Estimates for ideal, clean interfaces

Task: estimate the estimated r2SCAN+rVV10 result for Pmmn Cu<sub>3</sub>Ge(001) on P6<sub>3</sub>/mmc Ti<sub>2</sub>GaN(0001).
Answer: interfacial work of separation 4.13 J/m^2

Task: estimate the estimated r2SCAN+rVV10 result for P3<sub>2</sub>21 SiO<sub>2</sub>(10-10) on P2/c YTaO<sub>4</sub>(001).
Answer: interfacial work of separation 3.36 J/m^2

Q: What does estimated r2SCAN+rVV10 give for Pmc2<sub>1</sub> ScAlN<sub>2</sub>(010) [wurtzite (10-10)] on Fm-3m CaF<sub>2</sub>(111)?
A: The interfacial work of separation is 1.03 J/m^2.

Q: What does estimated r2SCAN+rVV10 give for Fm-3m LaS(100) on Fm-3m Co(111)?
A: The interfacial work of separation is 1.89 J/m^2.

Task: estimate the estimated r2SCAN+rVV10 result for Fd-3m PrPt<sub>2</sub>(111) on Pm-3m LaSn<sub>3</sub>(110).
Answer: interfacial work of separation 2.58 J/m^2

Q: What does estimated r2SCAN+rVV10 give for P-6m2 WN(10-10) on Pmmm KAuO2(011) (remark: this method failed a lab check: work of separation)?
A: The interfacial work of separation is 0.95 J/m^2.

Q: What does estimated r2SCAN+rVV10 give for I4/mmm TiH<sub>2</sub>(101) on I4/mcm Hf<sub>2</sub>Ge(101)?
A: The interfacial work of separation is 2.32 J/m^2.

Task: estimate the estimated r2SCAN+rVV10 result for Pmmn Cu<sub>3</sub>Al(001) on Fm-3m Rh(100).
Answer: interfacial work of separation 4.26 J/m^2

Q: What does estimated r2SCAN+rVV10 give for Fm-3m Cs2SnCl6(110) on R-3m RbDyO2(10-14)?
A: The interfacial work of separation is 0.28 J/m^2.

Task: estimate the estimated r2SCAN+rVV10 result for P6<sub>2</sub>22 TaGe<sub>2</sub>(0001) on Pm-3m AuZn(100).
Answer: interfacial work of separation 2.49 J/m^2

Task: estimate the estimated r2SCAN+rVV10 result for P4/mbm Ta<sub>3</sub>B<sub>2</sub>(100) on I4<sub>1</sub>/amd YSi<sub>2</sub>(001).
Answer: interfacial work of separation 3.54 J/m^2

Task: estimate the estimated r2SCAN+rVV10 result for Pm-3m ErMg(100) on Fm-3m Rh(111).
Answer: interfacial work of separation 4.4 J/m^2